Predictions of a model fitted to DFT.

ML-DFT-r2SCAN gives V2GeSi3 in Pmmn an absorptive part of the interband relative permittivity at 2 eV of 19.3. ML-DFT-r2SCAN gives Ga1 Pd2 Sb1 Ta2 in I-42d, No. 122 a highest figure of merit for piezoelectric energy harvesting of 0.25 GPa. ML-DFT-r2SCAN predicts that Mg1 Ni5 O8 in F-43m, No. 216 has a product of resistivity and mean free path of 41.8 ×10⁻¹⁶ Ω m². ML-r2SCAN+rVV10 gives Fm-3m Pt(111) on Fm-3m PbSe(111) a closest atomic contact across the interface of 2.67 angstrom. ML-DD-RSH-CAM gives a nitrogen monovacancy in C6H4CsNS3 in P2_1/c, No. 14 (remark: further charges may be stable) a (0/1-) thermodynamic transition level below the conduction band edge of 1.18 eV. ML-r2SCAN + SOC predicts that Ag1 Nb3 O8 in P2_12_12_1, No. 19 has a r2SCAN Eg w/ SOC of 2.16 eV. ML-DFT-r2SCAN gives Ge1 Mg2 Ru1 Tc1 in P1, No. 1 a volume of 16.0 A^3/atom. ML-r2SCAN+rVV10 and r2SCAN predicts that Br9 I3 Nb4 Te4 in P-1, No. 2 has an electron polaron binding energy of 24 meV. ML-DFT-r2SCAN gives Cr1 Pt8 in I4/mmm, No. 139 a zero-point energy (ZPE) of 23.7 meV atom⁻¹. ML-r2SCAN+D4 gives Bi1 Te1 Y1 in Pnma, No. 62 an elastic modulus (E) of 85 GPa. ML-r2SCAN+rVV10 predicts that Ac2 Se4 Sr1 in P2/c, No. 13 has an electron m* (∥ c) of 0.52 m_0. ML-DD-RSH-CAM gives a silicon dopant on a vanadium site in O11 Se2 V2 in C2/c, No. 15 (remark: further charges may be stable) a (0/1-) thermodynamic transition level below the conduction band edge of 1.10 eV. ML-DFT-r2SCAN gives Al1 Ga3 O3 in P-3, No. 147 an abs. cross section per particle volume (small sphere in water, 700–1350 nm) of 4.11 μm²/μm³. ML-DFT-r2SCAN gives Ag1 Pd2 S3 in P-3m1, No. 164 a mean phonon frequency of 202 1/cm. ML-r2SCAN with HSE06 band edges predicts that a strontium dopant on a silver site in Ag2 In1 O4 Sc1 in P-3m1, No. 164 (remark: further charges may be stable) has a (1+/0) thermodynamic transition level below the conduction band edge of 0.05 eV. ML-DFT-r2SCAN gives ordered Na0.5Li0.5Sn in R-3m, No. 166 a reflectance at the dip minimum of 46.8 %.